amorphous Fe41O50Mo9
functional: ML-r2SCAN meta-GGA
remark: a learned potential made the glass
average bond distance: 2.200 Å

a-Al13Nb12.4Ti4.7Hf3.3O66.6
functional: ML-r2SCAN+rVV10
remark: a learned potential made the glass
average bond distance: 1.929 Å

iron-silicon-boron metallic glass (86 at.% Fe, 3 at.% Si and 11 at.% B)
functional: ML-r2SCAN meta-GGA
remark: a learned potential made the glass
average bond distance: 2.524 Å

a-Hf28B8.8Si1.5O40.7N21
functional: ML-r2SCAN+rVV10
remark: a learned potential made the glass
average bond distance: 2.027 Å

a-Ga20.2P10.9K7.8O61.2
functional: ML-r2SCAN+rVV10
remark: a learned potential made the glass
average bond distance: 2.109 Å

amorphous Fe43Nb24Si17P16
functional: ML-r2SCAN meta-GGA
remark: a learned potential made the glass
average bond distance: 2.657 Å

amorphous Zn48In43Ge9 oxide
functional: ML-r2SCAN+rVV10
remark: a learned potential made the glass
average bond distance: 2.055 Å

amorphous gallium-tellurium-selenium (13 at.% Ga, 41 at.% Te and 46 at.% Se)
functional: ML-r2SCAN+rVV10
remark: a learned potential made the glass
average bond distance: 2.569 Å

amorphous P85La8Y7 oxide
functional: ML-r2SCAN+rVV10
remark: a learned potential made the glass
average bond distance: 1.769 Å

amorphous arsenic-antimony-selenium (46 at.% As, 26 at.% Sb and 28 at.% Se)
functional: ML-r2SCAN+rVV10
remark: a learned potential made the glass
average bond distance: 2.591 Å

amorphous germanium-arsenic-sulfur (23 at.% Ge, 27 at.% As and 50 at.% S)
functional: ML-r2SCAN+rVV10
remark: a learned potential made the glass
average bond distance: 2.311 Å

amorphous silver-germanium-antimony-tellurium (77 at.% Ag, 3 at.% Ge, 9 at.% Sb and 11 at.% Te)
functional: ML-r2SCAN+rVV10
remark: a learned potential made the glass
average bond distance: 2.828 Å